The following values are all machine-learning estimates of the named functional's results, rather than calculations or measurements. Some random noise has been added.

Estimated HSE06 | the defect in germanium made by adding vanadium at an interstitial site to a vacancy whose nearest neighbours include three B (remark: all defects neutral) | interstitial-to-cluster binding energy | about 4.25 eV
For reference, the estimated HSE06 pair dissociation energy (energy needed to split the neutral pair into isolated neutral defects) for Ru at an interstitial site and In at a site normally held by Si in adjacent positions in the silicon lattice is 1.1 eV.
The neutral-interstitial binding energy for a vacancy decorated with one S on adjacent substitutional sites in germanium after capturing interstitial W, according to estimated HSE06, is 3.1 eV.
Using estimated HSE06, we find that the binding energy (neutral pair relative to its separate neutral parts, positive if bound) for Li occupying one Ge site adjacent to the Pt_Si substitutional defect in SiGe, ordered as zinc blende (the real alloy is random) is 2.71 eV.
For the pair stabilization energy (energy saved by combining two neutral defects into a neutral complex) of the first-neighbour pair formed by the F_i defect and Sc substituting for Si in Si (Fd-3m), estimated HSE06 yields 2.3 eV.
Result for germanium containing Cu at an interstitial site attached to the B4V cluster (remark: all defects neutral), estimated HSE06 level, stepwise interstitial binding energy: 2.8 eV.
For reference, the estimated HSE06 binding energy (neutral pair relative to its separate neutral parts, positive if bound) for the nearest-neighbour configuration of Ta occupying one Si site and Re on the Ge sublattice in SiGe, ordered as zinc blende (the real alloy is random) is about 2.2 eV.
